Machine-learning estimates, not calculations

Calculations on Fm-3m PbSe(110) on Fm-3m GeTe(110) with surrogate r²SCAN+rVV10 yield an ideal work of separation (W_sep) of 0.9 J/m².
With surrogate r²SCAN+rVV10, we obtain for Pm-3m TiIr3(111) on P2_13 CoSi(111) an ideal work of separation (W_sep) of 4.4 J/m².
Calculations on Fd-3m LaMg2(100) on P6/mmm AlB2(10-11) with surrogate r²SCAN+rVV10 yield an ideal work of separation (W_sep) of 2.3 J/m².
With surrogate r²SCAN+rVV10, we obtain for I4/mmm TiH2(101) on Pm-3m Pd3Sn(111) an ideal work of separation (W_sep) of 2.3 J/m².
With surrogate r²SCAN+rVV10, we obtain for Cmce CoGe2(110) on Pm-3m PrMg(110) an ideal work of separation (W_sep) of 2.9 J/m².
With surrogate r²SCAN+rVV10, we obtain for TiAl(101) bonded to NiSi(011) (remark: this method has passed no lab check, and failed one on pairs that react) a separation work of 3.1 J/m².
Calculations on P6_3/mmc Ti2AlN(0001) on R3c BiAlO3(11-20) with surrogate r²SCAN+rVV10 (remark: this method failed a lab check: work of separation) yield an ideal work of separation (W_sep) of 4.6 J/m².
Calculations on P4/mmm TiAl(001) on F-43m CdTe(100) with surrogate r²SCAN+rVV10 (remark: this method failed a lab check: work of separation) yield an ideal work of separation (W_sep) of 2.6 J/m².
With surrogate r²SCAN+rVV10, we obtain for Imm2 Cu2SnTe3(010) on Pbam Pb3O4(100) (remark: this method failed a lab check: work of separation) an ideal work of separation (W_sep) of 0.4 J/m².
With surrogate r²SCAN+rVV10, we obtain for Fd-3m HfMo2(100) on F-43m BeSe(110) (remark: this method failed a lab check: work of separation) an ideal work of separation (W_sep) of 1.9 J/m².
Calculations on Pm-3m YPd3(100) on Fm-3m Cu(111) with surrogate r²SCAN+rVV10 yield an ideal work of separation (W_sep) of 3.2 J/m².
With surrogate r²SCAN+rVV10, we obtain for P6/mmm BaAg5(10-10) on P6_3/mmc Ti3Al(10-10) an ideal work of separation (W_sep) of 2.8 J/m².